ML-r²SCAN gives HfZrSc9Rh4 in Cmc21 a plasma frequency of 1.77 eV. ML-r2SCAN+rVV10 gives triclinic Au5 Cu1 Se3 in P-1 a plasma frequency of 2.05 eV. ML-r²SCAN predicts that trigonal In2 N3 Zr1 in P-3m1 has an unscreened plasma frequency ωp from the r²SCAN functional of 4.07 eV. ML-r2SCAN+rVV10 gives orthorhombic Ba2 Mo1 Pb1 Te5 in Cmc21 a plasma frequency of 0.95 eV. ML-r²SCAN gives rhombohedral Cu4 Ge4 Hf2 Zr1 in R-3 a plasma frequency of 2.76 eV. ML-r²SCAN predicts that monoclinic Ba3 Mg1 S1 in C2/m has a plasma frequency of 1.48 eV. ML-r²SCAN gives monoclinic Ag3 Ca3 Pt1 in C2/m a plasma frequency of 3.69 eV. ML-r²SCAN predicts that orthorhombic La2 Si1 Te1 in Amm2 has a plasma frequency of 2.02 eV. ML-r²SCAN gives Ta2MoC3 in I4/mmm a plasma frequency of 6.50 eV. ML-r²SCAN predicts that tetragonal Ir1 Pd1 Sb1 Sn1 Sr1 in P4/nmm has a plasma frequency of 4.27 eV. ML-r²SCAN predicts that tetragonal Pb3 Sr2 in P4/mbm has a plasma frequency of 3.93 eV. ML-r²SCAN gives La3Hf13AlGa2As8 in P-62m a plasma frequency of 2.42 eV.